According to ML-r2SCAN+rVV10, a HfSiS contact to monolayer ZrNCl has a rigid work of separation of 0.24 J m⁻².
According to ML-r2SCAN+rVV10, an Ag (111) contact to monolayer WSSe (Se side down) has a rigid work of separation of 0.61 J m⁻².
According to ML-r2SCAN+rVV10, monolayer MoS2 on Pd(110) has a rigid work of separation of 1.66 J m⁻².
According to ML-r2SCAN+rVV10, a Sn (101) contact to monolayer BiOBr has a rigid work of separation of 0.26 J m⁻².